About these data: all values are estimated by a machine-learned model of the named method and are neither calculated nor measured. Some random noise has been added.

[ML-predicted r2SCAN] The segregation energy (dopant energy at the best interface site minus that inside the semiconductor) for EuSi2 (ThSi2 type) on Ge (110) with the Na_i defect at the interface (remark: an idealized interface) is -1.6 eV.
For an interstitial tungsten atom at the Ge (110) face beneath a layer of Sb (remark: an idealized interface), we find the ML-predicted r2SCAN interfacial segregation energy to be -1.31 eV.
The interface segregation energy (lowest-energy interface site minus semiconductor bulk site) that ML-predicted r2SCAN assigns to YGe (CrB type) on Si (111) with tellurium substituting for Si at the interface (remark: an idealized interface) is -2.0 eV.
Checked the ML-predicted r2SCAN interface segregation energy (lowest-energy interface site minus semiconductor bulk site) for the YAs/Si (100) heterointerface hosting the antimony-on-Si substitution (remark: an idealized interface) and got about -1.8 eV.
For the dopant segregation energy (best interface site relative to the semiconductor interior, negative if the interface is preferred) of interstitial gold located at the SiGe3 (001)/a-Ta0.8Zr0.2O2.4 boundary (remark: an idealized interface; a learned potential made the glass), ML-predicted r2SCAN yields -0.5 eV.
Note that the ML-predicted r2SCAN interface segregation energy for interstitial scandium at the interface of Ca on Si (111) (remark: an idealized interface) is -1.95 eV.
ML-predicted r2SCAN | antimony occupying one Si site at an interface site in the a-Y0.8Al0.2O1.5/Si (100) stack (remark: an idealized interface; a learned potential made the glass) | segregation energy (energy change on moving the dopant from inside the semiconductor to its most stable interface site) | 0.1 eV
If ML-predicted r2SCAN is used for the vanadium interstitial in the interfacial region of YCu5 (relaxed from COD 2106139)/Si (100) (remark: an idealized interface), the resulting dopant segregation energy (positive if the dopant prefers the semiconductor interior to every interface site) is -1.7 eV.
The segregation energy (final minus initial energy as the dopant leaves the semiconductor interior for the best interface site) for an interstitial fluorine atom placed at the Hf5Ge3-on-SiGe (110) interface (remark: an idealized interface), according to ML-predicted r2SCAN, is -1.37 eV.
The minimum segregation energy (interface minus semiconductor interior, at the most favourable site) that ML-predicted r2SCAN assigns to a substitutional nitrogen atom in the interfacial region of LaGe (relaxed from COD 7222537)/Ge (110) (remark: an idealized interface) is about -3.6 eV.
For one platinum atom in an interstitial position at the Si (100) face beneath a layer of ScPd2Ga (remark: an idealized interface), the ML-predicted r2SCAN interface segregation energy (referenced to the dopant inside the semiconductor, negative if the best interface site attracts it) is -1.9 eV.
If ML-predicted r2SCAN is used for bismuth on a host lattice site in the interfacial region of Zn (hcp)/Si (111) (remark: an idealized interface), the resulting best-site segregation energy is -1.9 eV.
